# A fitted model's guesses for real and hypothetical materials

With ML-DFT (r2SCAN), we obtain for Ba₃La₂MoO₉ (I4̄2m, No. 121) an electronic contribution to the polarizability of 32.3 Å³ per formula unit.
Calculations on ErTaO4 (P2/c) with ML-hybrid DFT (HSE06) yield an electronic contribution to the polarizability of 8.7 Å³ per formula unit.
With ML-r2SCAN and r2SCAN+rVV10, we obtain for Na2O(SeO3)2 (P2/m) an electronic contribution to the polarizability of 13.0 Å³ per formula unit.
Calculations on Au₂B₂SeS₃ (C2, No. 5) with ML-hybrid DFT (HSE06) yield an electronic contribution to the polarizability of 22.5 Å³ per formula unit.
With ML-hybrid DFT (HSE06), we obtain for Ca₉HfMn₃PoO₁₆ (I4̄, No. 82) an electronic contribution to the polarizability of 48.6 Å³ per formula unit.
Calculations on Ba₂Tb₂PbSe₆S₅ (P1̄, No. 2) with ML-hybrid DFT (HSE06) yield an electronic contribution to the polarizability of 61.3 Å³ per formula unit.
Calculations on KLiMnS₂ (C2/m, No. 12) with ML-r2SCAN+U and HSE06 yield an electronic contribution to the polarizability of 12.8 Å³ per formula unit.
With ML-hybrid DFT (HSE06), we obtain for FeMnSbO₆ (Cmme, No. 67) an electronic contribution to the polarizability of 13.9 Å³ per formula unit.
Calculations on Hg₂V₃O₈ (P6₃mc, No. 186) with ML-hybrid DFT (HSE06) yield an electronic contribution to the polarizability of 25.0 Å³ per formula unit.
Calculations on Sn₃Mo(PO₄)₆ (R3, No. 146) with ML-hybrid DFT (HSE06) yield an electronic contribution to the polarizability of 42.9 Å³ per formula unit.
With ML-r2SCAN+U and HSE06, we obtain for YMnTlCF₁₀ (Pm3̄m, No. 221) an electronic contribution to the polarizability of 15.1 Å³ per formula unit.
Calculations on YCoIrO₆ (P312, No. 149) with ML-r2SCAN+U and HSE06 yield an electronic contribution to the polarizability of 17.0 Å³ per formula unit.
With ML-r2SCAN and r2SCAN+rVV10, we obtain for BaAu₂CoSe₄ (I222, No. 23) an electronic contribution to the polarizability of 36.9 Å³ per formula unit.
Calculations on C₃₀H₂₂ (P1̄, No. 2) with ML-hybrid DFT (HSE06) yield an electronic contribution to the polarizability of 30.0 Å³ per formula unit.
Calculations on Cs2GeSe3 (P21) with ML-r2SCAN and r2SCAN+rVV10 yield an electronic contribution to the polarizability of 26.5 Å³ per formula unit.
Calculations on Cs₂KNa₆Tl₃Cl₁₂ (Pmc2₁, No. 26) with ML-hybrid DFT (HSE06) yield an electronic contribution to the polarizability of 52.1 Å³ per formula unit.